Using Fe2N0.6777P0.0433C0.159? Its ML-estimated thermal expansion coefficient is 23 10⁻⁶/K.
Property summary for MnSiNiO4: ML-estimated linear expansion coefficient, 9.3 10⁻⁶/K.